Source of all values: a machine-learned model estimating the named method's output, not calculations or measurements. Some random noise has been added.

Modelling Nb at an interstitial site at the interface between Ir2Si and Ge(111) (remark: an idealized interface) with ML-r2SCAN, one finds that the dopant segregation energy (best interface site relative to the semiconductor interior, negative if the interface is preferred) is about -3.3 eV.
Q: What is the ML-HSE06 complex binding energy (sum of the two neutral formation energies minus that of the neutral pair) for bulk hexagonal BN containing a single Si atom replacing N and O on the N sublattice as nearest neighbours? A: 3.5 eV.
In ML-r2SCAN+rVV10, the work of adhesion (energy per area to part the interface into relaxed surfaces, leaving the impurity where the energy is lower) associated with the Pb(001)/LiNbO3(11-20) (lithium niobate structure) stack with H at 1.57 monolayer coverage between the layers (remark: this method failed a lab check: a work of adhesion's change between two substrates) is 0.2 J/m².
The value we adopt for the ML-HSE06 attachment energy (one extra neutral interstitial joining a neutral cluster, positive if bound) of a vacant site bordered by one Al in substitutional positions in silicon after capturing one Zr atom in an interstitial position is 2.6 eV.
The ML-HSE06 defect-pair binding energy for the Pd interstitial as a nearest neighbour of the Li_Ge substitutional defect in rutile GeO2 (remark: all defects neutral) is 8.3 eV.
Going by ML-HSE06, the defect binding energy (pair and separate parts all uncharged, positive means bound) for an interstitial Au atom and substitutional C on the Ge site side by side in Ge should be about 0.62 eV.
Within ML-r2SCAN, the best-site segregation energy for P substituting for Ge at the plane of contact between Zr3Si2 (U3Si2 type) and Ge(111) (remark: an idealized interface) comes to -2.5 eV.
We report the ML-r2SCAN segregation energy (final minus initial energy as the dopant leaves the semiconductor interior for the best interface site) for the YGe/Ge(001) interface with substitutional In on the Ge site (remark: an idealized interface) as -1.10 eV.
This section concerns K(110) on Hf-ended aluminium diboride-type HfB2(0001) with Cl at 6.3 atoms per nm² trapped beneath the film (remark: this method has passed no lab check, and failed one on pairs that react), whose impurity-modified work of separation in ML-r2SCAN+rVV10 is 0.8 J/m2.
If ML-HSE06 is used for the nearest-neighbour pair of an interstitial N atom and Ca at a site normally held by Si in silicon, the resulting defect binding energy (pair and separate parts all uncharged, positive means bound) is 2.6 eV.
The entry for a layer of Cr(110) on a substrate of LaOBr(001) (matlockite structure) with B impurities at 1.2e15 cm⁻² sandwiched between them (remark: not checked against measurements) records the ML-r2SCAN relaxed interfacial work of separation as 0.2 J/m2.
For the pairing energy (isolated neutral defects minus neutral pair, positive if bound) of an extra Na atom between lattice sites next to Bi substituting for F in fluorite CaF2, ML-HSE06 yields 4.3 eV.
For the ZrGe/SiGe(001) heterointerface hosting a single Cr interstitial (remark: an idealized interface), we find the ML-r2SCAN segregation energy (best interface site versus semiconductor bulk, negative values favour pile-up) to be -2.3 eV.
Based on ML-HSE06, the binding energy for SiGe, ordered as zinc blende (the real alloy is random) containing S occupying one Si site and the Pd_i defect as nearest neighbours (remark: all defects neutral) is estimated at about 1.14 eV.
For the defect-pair binding energy (all species neutral, positive for attraction) for one Zn atom in place of a host Ge atom and the Ag interstitial in adjacent positions in the SiGe, ordered as zinc blende (the real alloy is random) lattice, the ML-HSE06 value is about 1.0 eV.
